formula, space group, theory, static dielectric constant
rhombohedral BaSi(YO₃)₂, R3̄, ML-r²SCAN, 17.5